ML estimates for known or invented materials.

With ML-r2SCAN+rVV10, we obtain for orthorhombic CsLaSe₃Sr (space group Cmcm, no. 63) a shear modulus of elasticity of 15 GPa. Calculations on tetragonal Al₈Nd₃O₄₈Sr₁₃Ta₈ (space group I4̄, no. 82) with ML-DFT (r2SCAN) yield a shear modulus of elasticity of 104 GPa. With ML-DFT (r2SCAN), we obtain for orthorhombic Al₅BTc₃ (space group Cmcm, no. 63) a shear modulus of elasticity of 95 GPa. Calculations on orthorhombic BLiO₄Zn₂ (space group Pmmm, no. 47) with ML-r2SCAN+U yield a shear modulus of elasticity of 46 GPa. With ML-DFT (r2SCAN), we obtain for tetragonal AgPd₂Sc₃ (space group P4/mmm, no. 123) a shear modulus of elasticity of 37 GPa. With ML-DFT (r2SCAN), we obtain for orthorhombic Fe₆GaMo₁₅Sr₁₂W₃₃ (space group C222, no. 21) a shear modulus of elasticity of 54 GPa. Calculations on cubic Mn₇O₁₂Sn (space group Pa3̄, no. 205) with ML-r2SCAN+U yield a shear modulus of elasticity of 70 GPa. With ML-r2SCAN+U, we obtain for Na2TiV2O6 (space group C2/m) a shear modulus of elasticity of 65 GPa.